Rough figures, taken from calculations and perturbed at random

m-hafnium(IV) oxide, Cu interstitial paired with a Sn atom occupying a Hf lattice site (Cu_i–Sn_Hf) / approximate HSE06 / binding energy (positive if they attract) (Sn_Hf(-2) + Cu_i(+1) → Sn_Hf–Cu_i(-1)) 1.02 eV
alpha-quartz silicon(IV) oxide [P3_221], Si vacancy paired with a Sn atom occupying a Si lattice site (VSi–SnSi) / approximate HSE06 (remark: Sn_Si–v_Si(-1) can rearrange into a lower defect; Sn_Si–v_Si can rearrange into a lower defect) / binding energy (positive if they attract) (Fermi level at mid-gap) 2.09 eV
carbon (C) [Fd-3m], substitutional O impurity paired with a substitutional Al impurity (OC–AlC) / approximate HSE06 / binding energy (positive if they attract) (Al_C(-1) + O_C(-1) → Al_C–O_C(-2)) 2.74 eV
sapphire (aluminum(III) oxide), Mg atom occupying an Al lattice site paired with a Ge atom occupying an Al lattice site (MgAl–GeAl) / approximate HSE06 / binding energy (positive if they attract) (Ge_Al(+1) + Mg_Al(0) → Ge_Al–Mg_Al(+1)) 0.04 eV
diamond-cubic elemental silicon, F_i migration, -1 charge state / approximate r²SCAN / migration barrier (in all three dimensions) 0.85 eV
zinc blende cadmium(II) telluride, Sb_i migration, +1 charge state / approximate r²SCAN (remark: The search reached its limit of time before it had tried every likely hop, so a lower path is likelier than usual) / migration barrier (in all three dimensions) 0.7 eV
beta-Si3N4 [P63/m], Mg on Si's site next to Si on N's site / approximate HSE06 / binding energy (positive if they attract) (Fermi level at the conduction band's bottom) -1.32 eV
zircon-type ZrSiO4, La atom occupying a Zr lattice site paired with an Al atom occupying a Si lattice site (LaZr–AlSi) / approximate HSE06 / transition level below conduction band (-1/-2) 5.16 eV